formula, space group, system, functional, remark, result
Y2Cu2Ag, Amm2, -, ML-DFT-r2SCAN, -, formation energy -0.24 eV per atom
amorphous Si72Sr28 oxide, -, -, ML-r2SCAN+rVV10, a learned potential made the glass, density 2.99 g/cm³
orthorhombic Ca2GaGe2Pt, Pnnm, (1 0 0) slab, ML-DFT-r2SCAN, -, work function 3.30 eV
tetragonal CdBiAsW10Au, P4mm, -, ML-DFT-r2SCAN, -, plasma frequency 3.62 eV
SrCS3, R-3m, -, ML-DFT-HSE06, -, estimated band gap 3.01 eV
monoclinic PtCuSb4, P21/c, "interchange of one Pt atom and one Cu atom, charge: 0", ML-DFT-r2SCAN, -, energy to exchange two nearby atoms 0.85 eV
orthorhombic PrFe4Ni2Ge3C, Cmcm, -, ML-DFT-r2SCAN, 4f levels left out, estimated band gap 0.00 eV
amorphous Al52As48 oxide, -, -, an ML model of a learned potential, -, density 3.28 g/cm³
β-AlIn0.25Ga0.75O3/β-AlIn0.5Ga0.5O3 on β-Ga2O3(001), -, -, an ML model of a dielectric-dependent hybrid with spin–orbit coupling, this method failed a lab check, electron barrier from the first layer into the second -0.40 eV
Ti3C2P, P63/mmc, (10-11) surface, ML-DFT-r2SCAN, -, surface energy 2.14 J/m²
Ru(0001) deposited on brookite-type TiO2(110), -, -, ML-r2SCAN+rVV10 with HSE06 band edges, -, electron barrier 0.54 eV
ZrCuSiAs-type CaFeAsF, -, -, ML-DFT-r2SCAN, -, formation energy -2.00 eV per atom